Machine-learning estimates, not calculations

Compound  Method  Remark  Work of separation [J/m²]
SrCuAs(10-10) (P63/mmc)/TlBiS2(10-14) (R-3m)  ML-predicted r2SCAN+rVV10  -  1.09
Pm-3m LuMg(110) on Pm-3m MgPd(100)  ML-predicted r2SCAN+rVV10  -  3.97
CaAgAs(10-10) (P-62m)/MgCl2(0001) (P-3m1)  ML-predicted r2SCAN+rVV10  -  0.32
HfC(100) (Fm-3m)/Y2C3(110) (I-43d)  ML-predicted r2SCAN+rVV10  -  2.13
ZrO2(110) (Fm-3m)/SrZn2As2(0001) (P-3m1)  ML-predicted r2SCAN+rVV10  -  1.21
NdBO3(101) (Pnma)/K2PdCl4(001) (P4/mmm)  ML-predicted r2SCAN+rVV10  -  0.45
DyH2(111) (Fm-3m)/Ru7B3(0001) (P63mc)  ML-predicted r2SCAN+rVV10  -  3.5
InSb(110) (F-43m)/NiF2(110) (P42/mnm)  ML-predicted r2SCAN+rVV10  -  0.67
MgCu2(100) (Fd-3m)/LaBi(100) (Fm-3m)  ML-predicted r2SCAN+rVV10  -  1.79
Ir2Si(001) (Pnma)/Ru2Si(001) (Pnma)  ML-predicted r2SCAN+rVV10  -  5.48
MoN(11-20) (P63mc)/LaCd(111) (Pm-3m)  ML-predicted r2SCAN+rVV10  -  3.01
Ta2Se(001) (P4/nmm)/V3B4(001) (Immm)  ML-predicted r2SCAN+rVV10  -  1.78
LiAlO2(100) (γ-LiAlO2 structure) covered by Mg(0001)  ML-predicted r2SCAN+rVV10  this method failed a lab check: a work of adhesion's change between two substrates  0.31
MoP(10-10) (P-6m2)/TaS2(0001) (P63/mmc)  ML-predicted r2SCAN+rVV10  -  0.58
V3Si(110) (Pm-3n)/SiO2(01-11) (P3221)  ML-predicted r2SCAN+rVV10  this method failed a lab check: work of separation  2.8
Ta5Ge3(110) (I4/mcm)/TiGe2(010) (Fddd)  ML-predicted r2SCAN+rVV10  -  3.43